Machine-learning estimates, not calculations

Crystal, Functional, Remark, Work of separation [J/m2]
Heusler Co2MnGe(110) with a cubic ScPt3(111) overlayer, surrogate r2SCAN+rVV10, -, 3.87
fcc Au(100) with a cubic LaPd3(110) overlayer, surrogate r2SCAN+rVV10, -, 2.89
Im-3m Cr(100) on Fm-3m NdSe(100), surrogate r2SCAN+rVV10, -, 1.62
P42/n Zr3Si(110) on P2/c YTaO4(001), surrogate r2SCAN+rVV10, this method failed a lab check: work of separation, 2.42